{"compound": "CsTlI₄", "space_group": "I4mm", "method": "ML-HSE", "predicted electronic band gap [eV]": 1.80}
{"compound": "Ba₄CaAl₅Sn", "space_group": "P6̄m2", "method": "ML-r²SCAN", "intraband plasma frequency [eV]": 2.16}
{"compound": "film of P6₃/mmc AgCoO₂(101̄2) on I4/mmm Ca₄Bi₂O(001)", "method": "ML-r²SCAN+rVV10", "remark": "this method failed a lab check", "interface separation energy [J/m^2]": 1.75}
{"compound": "MgSc₂O₄", "space_group": "Fd3̄m", "method": "ML-HSE", "high-frequency dielectric constant ε∞": 3.49}
{"compound": "Mn4Ni3As3", "space_group": "P4/mmm", "method": "ML-r²SCAN", "predicted electronic band gap [eV]": 0.00}
{"compound": "SrEuLuPuO₇", "space_group": "Pnma", "system": "T/K = 300", "method": "ML-r²SCAN+U", "lattice thermal conductivity without isotope scattering [W/(m·K)]": 2.85}
{"compound": "Ca2SeO", "space_group": "P4/mmm", "method": "ML-r²SCAN", "bulk modulus B [GPa]": 69}
{"compound": "NaLiCd₄InGaS₈", "space_group": "I4̄", "method": "ML-r²SCAN", "r2SCAN-calculated ε_inf": 4.92}
{"compound": "Pb2Se3O10", "space_group": "P21/c", "system": "interstitial O, in the growth that favours it most", "method": "ML-r²SCAN+rVV10 with HSE06 band edges", "remark": "further charges may be stable", "formation energy with the Fermi level at midgap [eV]": 1.24}
{"compound": "non-crystalline CoFeNbHf (atomic ratio Co:Fe:Nb:Hf = 39:33:21:7)", "method": "ML-r²SCAN", "remark": "a learned potential made the glass", "mass density [g/cm^3]": 9.14}
{"compound": "La₂CuAu₄Rh₃", "space_group": "P4̄m2", "method": "ML-r²SCAN", "predicted electronic band gap [eV]": 0.00}
{"compound": "NaZn4S4", "space_group": "P-3m1", "system": "(01-13) surface", "method": "ML-RPBE", "*OH adsorption energy ΔE from RPBE [eV]": 0.11}
{"compound": "Sr₂ZnGeN", "space_group": "P2₁/m", "method": "ML-r²SCAN", "E_f [eV atom⁻¹]": -0.63}
{"compound": "Pt2ZrSe4", "space_group": "R32", "method": "ML-r²SCAN+rVV10", "E_f [eV atom⁻¹]": -0.75}
{"compound": "CsRbEu2AsPSe6", "space_group": "P3m1", "method": "ML-r²SCAN", "direction-averaged phonon thermal conductivity of the isotopically pure crystal at room temperature from the Boltzmann transport equation with r2SCAN [W/(m·K)]": 0.43}
{"compound": "Li₃BiS₄", "space_group": "I4̄2m", "method": "ML-r²SCAN", "direction-averaged coefficient of linear thermal expansion (CLTE) at room temperature [×10⁻⁶ K⁻¹]": 17.5}